The ML-estimated electrical resistivity of Hf8Si7Ge is 50 μΩ cm (room temperature). osmium(III) bromide features an ML-estimated fusion temperature of 520 K. Here we consider LiBr6, which has an ML-estimated elastic modulus of 12.9 GPa. So the ML-estimated fundamental band gap of BaK₂Sn is 0.94 eV.